Provenance: each value below was estimated by a machine-learned model emulating the named method, and none was calculated or measured. Some random noise has been added.

Note that the ML-predicted r2SCAN+rVV10 work of separation for Nb(110)/Ru-ended RuSi(111) with 1/3 ML of B between film and substrate (remark: this method has passed no lab check, and failed one on pairs that react) is 4.8 J/m².
ML-predicted r2SCAN | the In(101)/Ti-ended Ti$_5$Si$_3$(0001) stack with Ti impurities at 7.0e14 cm⁻² between the layers (remark: not checked against measurements) | relaxed film-substrate work of separation | 2.91 J/m²
The table lists the ML-predicted r2SCAN separation energy per unit area (after relaxation, impurity kept on the side that minimizes the energy) for TaB(111) coated with NiAl(110), with O at a dose of 1.3e15 cm^-2 at the boundary (remark: not checked against measurements) as 1.25 J/m².
ML-predicted r2SCAN interfacial work of separation for Nb$_2$O$_5$(111) covered first with 4.0e14 O atoms per square centimetre and then with Os(0001) (remark: not checked against measurements): 1.00 J/m².
Density functional theory with ML-predicted r2SCAN puts the relaxed separation energy per unit area for Cu$_3$Au(111) deposited over B at a dose of 1.1e15 cm^-2 on SrO(001) (remark: not checked against measurements) at 1.5 J/m².
In ML-predicted r2SCAN, the relaxed work of separation (cost per unit area of detaching the film, with the impurity on the more favourable face) associated with an interface holding an amount of B equivalent to 0.67 ML between Au(001) and VB(111) (remark: not checked against measurements) is 2.38 J/m².
In ML-predicted r2SCAN, the work of separation (relaxed, with the impurity staying on whichever surface gives the lower energy) associated with a layer of Ga(010) on a substrate of 4H-type SiC(11$\bar{2}$0) with 1.4e15 atoms/cm² of Mg sandwiched between them (remark: not checked against measurements) is 1.6 J/m².
The ML-predicted r2SCAN+rVV10 prediction for the work of separation of Bi(0001) deposited over 2.17 ML of O on N-ended tungsten carbide-type TaN(10$\bar{1}$2) (remark: this method has passed no lab check, and failed one on pairs that react) is 0.77 J/m².
What does ML-predicted r2SCAN+rVV10 give for the separation energy per unit area (after relaxation, impurity kept on the side that minimizes the energy) of an interface holding F at an areal density of 11.2 nm^-2 between Au(001) and IrO$_2$(101) (remark: this method has passed no lab check, and failed one on pairs that react)? 2.0 J/m².
We report the ML-predicted r2SCAN+rVV10 film-substrate work of separation (including relaxation, with the impurity remaining on the surface where it is more stable) for the Ir(111)/CaSnO$_3$(001) interface after the addition of an amount of Cl equivalent to 0.14 ML (remark: this method failed a lab check: a work of adhesion's change between two substrates) as about 0.6 J/m².
In the case of a film of Ca(111) on TiN(110) with a sheet density of 5.9e14 H atoms per cm² at the interface (remark: not checked against measurements), the relaxed work of adhesion from ML-predicted r2SCAN is 2.8 J/m².
Checked the ML-predicted r2SCAN+rVV10 relaxed separation work (lower of the values for leaving the impurity on the film or on the substrate) for Rh(001) on polar orthorhombic hafnia-type ZrO$_2$(100) with 6.8e14 atoms/cm² of B between them (remark: this method failed a lab check: a work of adhesion's change between two substrates) and got 1.5 J/m².
Q: What is the ML-predicted r2SCAN+rVV10 relaxed work of separation for the Ir(001)/Li$_2$SiO$_3$(100) junction incorporating Cl at 2.7 atoms per nm² (remark: this method failed a lab check: a work of adhesion's change between two substrates)? A: about 0.3 J/m².
This section concerns Y$_2$SiO$_5$(001) covered first with 0.38 ML of P and then with Ni(001) (remark: this method failed a lab check: a work of adhesion's change between two substrates), whose separation energy per unit area (after relaxation, impurity kept on the side that minimizes the energy) in ML-predicted r2SCAN+rVV10 is 1.0 J/m².
According to ML-predicted r2SCAN+rVV10, the separation energy per unit area (after relaxation, impurity kept on the side that minimizes the energy) for an interface holding 9.6 Zr atoms per square nanometre between Mo(110) and Mo-ended SrMoO$_3$(001) (remark: this method has passed no lab check, and failed one on pairs that react) equals 3.75 J/m².
For the relaxed separation work (lower of the values for leaving the impurity on the film or on the substrate) for a layer of Cu(111) on a substrate of corundum-type Al$_2$O$_3$(0001) with 1/2 ML of Mn sandwiched between them (remark: this method failed a lab check: a work of adhesion's change between two substrates), the ML-predicted r2SCAN+rVV10 value is about 1.7 J/m².
Question: For the Cr(110)/PbWO$_4$(101) boundary decorated with 6.5 atoms of H per square nanometre (remark: this method failed a lab check: a work of adhesion's change between two substrates), what is the work of separation after relaxation in ML-predicted r2SCAN+rVV10? Answer: about 0.78 J/m².
If ML-predicted r2SCAN is used for the In(101)/NiSi$_2$(110) junction incorporating C at 8.8 atoms per nm² (remark: not checked against measurements), the resulting relaxed adhesion energy (work per area to split the interface, minimized over which surface keeps the impurity) is 0.69 J/m².
